Values estimated by a neural network (not calculations).

[ML-r2SCAN] TiMo2Be (Fm-3m): formation energy = 0.10 eV per atom
[ML-r²SCAN+rVV10] Bi3SbS2 (P-3m1), neutral Bi vacancy, Bi-rich: ΔEf = 0.40 eV
[ML-r2SCAN] Hf5Pb2H4 (010) surface (Pmna): work function φ = 4.17 eV
[ML-r²SCAN with HSE06's shift] non-crystalline phosphorus lutetium boron oxide (Lu/(P+Lu+B) = 0.41, B/(P+Lu+B) = 0.13) (remark: a learned potential made the glass; this method failed a lab check): estimated Tauc gap energy ET = 6.86 eV
[ML-r2SCAN] La2Co2SnSi (P4mm): shear modulus G = 31.0 GPa
[ML-HSE06] Cu3NbO4 (P1): optical permittivity ε_opt = 5.47
[ML-r²SCAN+rVV10] Ag8Hg5Se3 (Pmmn): formation energy = -0.06 eV per atom
[ML-HSE06 + spin-orbit coupling] gallium antimonide–InAs0.875Sb0.125 heterointerface, pseudomorphic on GaAs(001) (remark: this method failed a lab check): valence band offset of GaSb with respect to InAs0.875Sb0.125 = 0.57 eV
[ML-r2SCAN] ZrHgCd (P222): formation energy = -0.16 eV per atom
[ML-r²SCAN+rVV10] 1L-SnSe2/platinum (110): unrelaxed W_sep = 2.59 J m⁻²
[ML-PBEsol + spin-orbit coupling] ScZrSeS (R3m): electron-phonon resistivity at 300 K = 66 micro-ohm cm
[ML-r²SCAN+rVV10 with HSE06 band edges] I4/mmm Dy2O2Te(103) on P-4m2 InGaP2(100) [zincblende (110)] (remark: 4f levels left out): valence band offset of Dy2O2Te with respect to InGaP2 = -0.04 eV
[ML-r2SCAN] ScGeSn4 (P6/mmm): formation energy = -0.08 eV per atom
[an ML model of the study of a defect (r²SCAN, against HSE06's band edges)] ZnO (F-43m), N incorporated on the O sublattice (N_O) (remark: further charges may be stable): defect formation enthalpy at mid-gap EF under the growth conditions most favourable to the defect = 2.38 eV
[ML-r²SCAN+rVV10] non-crystalline silicon barium tellurium boron oxide (Ba/(Si+Ba+Te+B) = 0.36, Te/(Si+Ba+Te+B) = 0.22, B/(Si+Ba+Te+B) = 0.06) (remark: a learned potential made the glass): energy of formation = -2.64 eV per atom
[ML-r2SCAN] CaDy2Ta2BeN6 (Pnma), (011) surface: work function φ = 2.49 eV
[ML-r²SCAN+U] MnB2O4 (C2/c), for T = 300 K: phonon thermal conductivity of the isotopically pure crystal = 10.2 W/(m·K)
[an ML model of a learned potential] non-crystalline Si2S3: ρ_mass = 1.79 g/cc
[ML-r2SCAN] cubic double perovskite Ba2ZnWO6 (110) surface: ionization energy = 5.82 eV
[ML-r²SCAN and r²SCAN+rVV10] Rb3P (Cmcm): static relative permittivity = 13.3
[ML-r²SCAN+rVV10 with HSE06 band edges] orthorhombic zirconium digermanide (010)/Pb2HfTiO6 (110) [I4mm] [perovskite (100)] interface (remark: this method failed a lab check): barrier height ΦBn = 0.50 eV
[ML-HSE06] Ba3Hf2ZrO9 (P-3m1): optical permittivity ε_opt = 4.13
[ML-r2SCAN] La5Ge2Te2 (Cmce): plasma frequency ωp = 1.70 eV
[ML-r2SCAN] Rh host with C solute at T = 750 K: grain-boundary segregation free energy ΔG_seg = -0.73 eV